Machine-learning estimates for possibly hypothetical materials (not calculations)

Within ML-RPBE, the (100) facet of Al8Pd4Ca (I4/mmm) is found to have an adsorption energy of H by RPBE of -0.33 eV.
Within ML-RPBE, the (0001) surface of ReFe3 (P63/mmc) is found to have an adsorption energy of S by RPBE of -2.20 eV.
The (111) facet of CoRhSe3 (Cmcm) was studied in ML-r2SCAN, where its adsorption energy of H by r2SCAN equals -0.29 eV.
Within ML-RPBE, the (111) facet of InTlPa2 (Fm-3m) is found to have an adsorption energy of H by RPBE of -0.46 eV.
The (1-11) facet of AlAsSe4 (C2/c) was studied in an ML model of the study of adsorption in HSE06 (starting from r2SCAN's structures), where its adsorption energy of H by HSE06 equals 0.26 eV.
Within ML-r2SCAN, the (310) facet of Y7Al2O15 (C2/m) is found to have an adsorption energy of NH3 by r2SCAN of -1.81 eV.
The (10-1) facet of Pt7Ni2Co2 (P-1) was studied in an ML model of the study of adsorption in HSE06+D4 (starting from r2SCAN's structures), where its adsorption energy of S by HSE06+D4 equals -1.81 eV.
Within ML-r2SCAN, the (114) facet of Zn3Au4 (I4/mmm) is found to have an adsorption energy of F by r2SCAN of -0.66 eV.
Within ML-RPBE, the (11-20) facet of In5La (P6/mmm) is found to have an adsorption energy of C by RPBE of 3.47 eV.
Within ML-BEEF-vdW, on RPBE's structures, the (010) facet of Sc5GeSe5 (C2/m) is found to have an adsorption energy of O by BEEF-vdW of -0.64 eV.
The (101) facet of Zn4Be8P6S3 (I-42m) was studied in ML-RPBE, where its adsorption energy of N by RPBE equals 0.75 eV.
The (121) facet of Zn3Sc2 (P4/m) was studied in ML-RPBE, where its adsorption energy of CO by RPBE equals -1.75 eV.